* KTaSi2O7 (space group P4bm): ML-r²SCAN first-order pressure coefficient of the electronic gap 21 meV/GPa
* Pb4Cu(SeO4)2(OH)6 (space group P-1): ML-r²SCAN first-order pressure coefficient of the electronic gap -19 meV/GPa
* Rb2KRh(CaN)6 (space group P21/c): ML-r²SCAN first-order pressure coefficient of the electronic gap 8 meV/GPa
* Rb2(ZnH3)2C2 (space group C2/m): ML-r²SCAN first-order pressure coefficient of the electronic gap 67 meV/GPa
* BaZnCrO4 (space group P21/m): ML-r2SCAN+U first-order pressure coefficient of the electronic gap -10 meV/GPa
* BiAsS2 (space group P213): ML-r²SCAN first-order pressure coefficient of the electronic gap -47 meV/GPa
* Sc7AlCl8O8 (space group Pmmn): ML-r2SCAN+rVV10 first-order pressure coefficient of the electronic gap 8 meV/GPa
* MnCdH3I (space group P21/c): ML-r2SCAN+rVV10 first-order pressure coefficient of the electronic gap -14 meV/GPa